Ag16 Al1 Au5 Rh15 Tc3 (P-3m1)
functional: ML-r²SCAN
rms Fermi velocity: 4.37 ×10⁵ m/s

Sr24La28InSn3 (I4/mmm)
functional: ML-r²SCAN
elastic constant (C33): 33 GPa

B1 Mn1 O8 Sc1 Si2 (P-1)
functional: ML-r2SCAN+U shifted to the HSE06 gap
onset of direct absorption at 1 per μm: 5.33 eV

Ag2 Au1 P1 Se4 (I-4)
functional: ML-r2SCAN+rVV10
electron mass (along c): 0.087 m_e

Al6 Co1 Pt1 (C2/m)
functional: ML-r²SCAN
magnetisation: 0.037 T

MgAu2SiN4 (I-42m)
functional: ML-r2SCAN, of the electrons alone, at long wavelengths
refractive index: 2.87

Ce4HfThMg6As12 (P-1)
functional: ML-r2SCAN+rVV10 shifted to the HSE06 gap
onset of direct absorption at 1 per μm: 1.04 eV

Co2 La8 Sc6 Se5 Te2 (P-3)
functional: ML-r²SCAN
Debye temperature: 269 K

Hf1 N1 Sc1 (P3m1)
functional: ML-r²SCAN
colour CIELAB (L*): 69.7

Ag1 In1 P2 Se6 (P-31c)
functional: ML-r2SCAN with spin–orbit coupling
conduction spin splitting: 0.0 meV

Cu1 Hf2 Ni2 (Immm)
functional: ML-r²SCAN
Poisson ratio: 0.351

Ba2SrMg (P4mm)
functional: ML-r²SCAN
elastic constant (C13): 7 GPa

Ga3 Pd2 Sr3 (Cmcm)
functional: ML-r²SCAN
states at Fermi level: 0.587 per eV per atom

V3Au3Al2 (R32)
functional: ML-r²SCAN
longitudinal sound speed: 4.50 km/s

Nb2 Ni4 O9 (P-3c1)
functional: ML-r2SCAN+U and HSE06
electronic polarisability: 21.3 Å³ per formula unit

Mg8 Mo1 W2 (P3m1)
functional: ML-r²SCAN
lowest plasma frequency: 2.02 eV

Be2 Se3 Zn1 (Cc)
functional: ML-r²SCAN
hole density of states mass: 1.15 m_e

BaInGe2 (Cmcm)
functional: ML-r²SCAN
mean sound speed: 2.12 km/s

Au3 B1 (Pnma)
functional: ML-r²SCAN
vibrational free energy (100 K): 23.6 meV/atom

Au4 Ba2 Ga1 Sn3 (P-4m2)
functional: ML-r²SCAN
elastic constant (C33): 95 GPa

Cu1 Ga1 Mg2 Te4 (I-42m)
functional: ML-r2SCAN+rVV10 and r2SCAN
hole polaron binding: 15.4 meV

N1 Na1 Re1 (P4/mmm)
functional: ML-r²SCAN
largest atomic moment: 0.164 μB

GeBi2Nb2O9 (Cmc21)
functional: ML-r²SCAN
predicted gap slope with log volume: 4.36 eV

N26 Ti20 Zr7 (Fm-3m)
functional: ML-r²SCAN
cohesive energy: 6.78 eV/atom

Li1 Mn1 Sb1 (P4/nmm)
functional: ML-r²SCAN
Young's modulus: 60 GPa

La5Sc6Al3Zn15Ag2Pt12 (R-3m)
functional: ML-r²SCAN
cohesive energy: 4.36 eV/atom

TlHgAs3S6 (P21/c)
functional: ML-r²SCAN
distance to the next conduction band: 0.02 eV

Cu1 Mg1 O6 V2 (P-1)
functional: ML-r2SCAN+U
universal anisotropy index: 1.77

Lu1 S2 Tl1 (R-3m), evaluated at temperature T = 300 K
functional: ML-r2SCAN+rVV10
lattice thermal conductivity (c): 1.38 W/(m K)

Pd2PtTe4 (P4/mbm)
functional: ML-r²SCAN
lowest plasma frequency: 3.29 eV

Bi3 P3 Y10 (Pbam)
functional: ML-r²SCAN
rms Fermi velocity: 2.27 ×10⁵ m/s

Al5 Cu1 Ge4 (P4/mmm)
functional: ML-r²SCAN
interband ε2 (1.25 eV): 22.5